Estimates, from a fitted model

# ML-estimated C_11 [gigapascals]; ML-estimated atomic volume [Å³]
Ag1 Cr4 K3 Mg1 O12 is 107, 15.4
BeCl0.2F1.8 is 52, 12.8
BaY2Ag2S2Se3 is 95, 25
Al1 Ho3 Tb1 is 79, 28
CrAg2Cl5 is 38.9, 23
Zn0.98Mg0.02F2 is 125, 11.5
Al0.69Sc0.31N is 305, 11.2
Ru2 Si2 Ta1 is 374, 13.9
Mn2.43Fe0.4606V0.0094Hg0.12Al1.98Ge3O12 is 270, 10.5
Ge12 Mo4 Tb1 is 248, 16.7
Al3 Os4 P12 Ti4 Y1 is 288, 15.2
Br21 La3 Rb10 Zn1 is 28.8, 39
In5Si is 57, 25
Cs1 I2 Na1 is 25.1, 43
F4 La2 Te1 is 140, 18.3
Zr0.86Tb0.14O1.909 is 344, 11.9